Formula; Method; Remark; Result
junction between BiAlxLu1−xO3 (x = 0.25) and Ba0.5Pb0.5Hf0.5Ti0.5O3 on a (001) SrSnO3 substrate; an ML model of a dielectric-dependent hybrid + SOC; this method failed a lab check; conduction band offset ΔEc (positive if lower in BiAl0.25Lu0.75O3) -0.33 eV
β-Ga2O3/β-Al0.25Ga1.75O3 on β-Al0.5In0.25Ga1.25O3(−201); an ML model of a dielectric-dependent hybrid + SOC; this method failed a lab check; conduction band offset ΔEc (positive if lower in β-Ga2O3) 0.17 eV
junction between LaxY1−xScO3 (x = 0.5) and strontium titanate on a (001) SrTiO3 substrate; an ML model of a dielectric-dependent hybrid + SOC; this method failed a lab check; conduction band offset ΔEc (positive if lower in La0.5Y0.5ScO3) -2.71 eV
Sr0.5Pb0.5Sn0.75Ti0.25O3/LaGa0.5In0.5O3 on YScO3(001); an ML model of a dielectric-dependent hybrid + SOC; this method failed a lab check; conduction band offset ΔEc (positive if lower in Sr0.5Pb0.5Sn0.75Ti0.25O3) 0.82 eV
junction between BaxSr1−xHfO3 (x = 0.5) and SrxPb1−xHfO3 (x = 0.5) on a (001) AgTaO3 substrate; an ML model of a dielectric-dependent hybrid + SOC; this method failed a lab check; conduction band offset ΔEc (positive if lower in Ba0.5Sr0.5HfO3) -0.71 eV
junction between KxAg1−xNbO3 (x = 0.5) and potassium tantalate on a (001) KNbO3 substrate; an ML model of a dielectric-dependent hybrid + SOC; this method failed a lab check; conduction band offset ΔEc (positive if lower in K0.5Ag0.5NbO3) 0.60 eV
junction between SrHfxTi1−xO3 (x = 0.5) and CaHfxTi1−xO3 (x = 0.75) on a (001) Ba0.5Ca0.5TiO3 substrate; an ML model of a dielectric-dependent hybrid + SOC; this method failed a lab check; conduction band offset ΔEc (positive if lower in SrHf0.5Ti0.5O3) 0.23 eV
junction between potassium niobate and KNbxSb1−xO3 (x = 0.25) on a (001) PbSnO3 substrate; an ML model of a dielectric-dependent hybrid + SOC; this method failed a lab check; conduction band offset ΔEc (positive if lower in KNbO3) -0.57 eV
junction between β-(InxGa1−x)2O3 (x = 0.125) and β-(AlxGa1−x)2O3 (x = 0.75) on a (−201) β-Al0.5In0.25Ga1.25O3 substrate; an ML model of a dielectric-dependent hybrid + SOC; this method failed a lab check; conduction band offset ΔEc (positive if lower in β-In0.25Ga1.75O3) 1.19 eV
junction between silver niobate and BaxCa1−xSnO3 (x = 0.5) on a (001) GdScO3 substrate; an ML model of a dielectric-dependent hybrid + SOC; this method failed a lab check; conduction band offset ΔEc (positive if lower in AgNbO3) 0.62 eV
junction between β-(InxGa1−x)2O3 (x = 0.25) and β-AlxIn1−xGaO3 (x = 0.75) on a (001) β-Ga2O3 substrate; an ML model of a dielectric-dependent hybrid + SOC; this method failed a lab check; conduction band offset ΔEc (positive if lower in β-In0.5Ga1.5O3) 0.78 eV
junction between SrHfxTi1−xO3 (x = 0.5) and Sr0.5Ca0.5Hf0.25Sn0.75O3 on a (001) PbTiO3 substrate; an ML model of a dielectric-dependent hybrid + SOC; this method failed a lab check; conduction band offset ΔEc (positive if lower in SrHf0.5Ti0.5O3) 0.38 eV
junction between β-(InxGa1−x)2O3 (x = 0.125) and β-AlInxGa1−xO3 (x = 0.5) on a (001) β-AlIn0.5Ga0.5O3 substrate; an ML model of a dielectric-dependent hybrid + SOC; this method failed a lab check; conduction band offset ΔEc (positive if lower in β-In0.25Ga1.75O3) 0.30 eV
junction between lanthanum indate and strontium zirconate on a (001) SrZr0.5Hf0.5O3 substrate; an ML model of a dielectric-dependent hybrid + SOC; this method failed a lab check; conduction band offset ΔEc (positive if lower in LaInO3) 0.42 eV
β-Al0.75Ga1.25O3/β-Al1.25In0.25Ga0.5O3 on β-AlGaO3(001); an ML model of a dielectric-dependent hybrid + SOC; this method failed a lab check; conduction band offset ΔEc (positive if lower in β-Al0.75Ga1.25O3) -0.05 eV
junction between β-Al0.25In0.25Ga1.5O3 and β-(AlxGa1−x)2O3 (x = 0.25) on a (001) β-Al1.5In0.25Ga0.25O3 substrate; an ML model of a dielectric-dependent hybrid + SOC; this method failed a lab check; conduction band offset ΔEc (positive if lower in β-Al0.25In0.25Ga1.5O3) 0.43 eV